Predictions of a model fitted to DFT for materials that may not exist.

Calculations on Ni3Co2O7 (space group P3121, #152) with ML-DFT (r2SCAN) yield a cohesive energy E_c of 4.78 eV atom⁻¹.
Calculations on Ge2TeS (space group P21/m, #11) with ML-r2SCAN+rVV10 yield a cohesive energy E_c of 3.46 eV atom⁻¹.
With ML-DFT (r2SCAN), we obtain for V4Fe3Ni (space group R-3m, #166) a cohesive energy E_c of 4.72 eV atom⁻¹.
Calculations on MoPdTeO6 (space group P312, #149) with ML-DFT (r2SCAN) yield a cohesive energy E_c of 4.38 eV atom⁻¹.
With ML-DFT (r2SCAN), we obtain for PdSc2S4 (space group Cmce, #64) a cohesive energy E_c of 5.03 eV atom⁻¹.
Calculations on Sr2Au3Zn4In (space group P-4m2, #115) with ML-DFT (r2SCAN) yield a cohesive energy E_c of 2.71 eV atom⁻¹.
Calculations on Nb4TiHf2S (space group P-6m2) with ML-DFT (r2SCAN) yield a cohesive energy E_c of 6.10 eV atom⁻¹.
Calculations on K2MgAuH6 (space group Cm, #8) with ML-DFT (r2SCAN) yield a cohesive energy E_c of 2.34 eV atom⁻¹.